Machine-learning estimates, not calculations

compound; space group; case; functional; remark; result
monoclinic hafnia; -; W at the Hf position paired with Si at the O position; ML-predicted HSE06; shallow levels aren't counted; charge-state transition level (8+/6+) referenced to the VBM 1.46 eV
silicon-I; -; Mn at an interstitial site paired with a F substitutional; ML-HSE06; shallow levels aren't counted; charge-state transition level (2+/+) referenced to the VBM 0.08 eV
bixbyite indium(III) oxide; No. 206; Te at the O position paired with Sn at the In position; ML-HSE06; shallow levels aren't counted; charge-state transition level (7+/5+) referenced to the VBM 0.38 eV
wurtzite GaN; P63mc; Ca on Ga's site next to interstitial N; ML-estimated HSE06; shallow levels aren't counted; charge-state transition level (+/0) referenced to the VBM 0.96 eV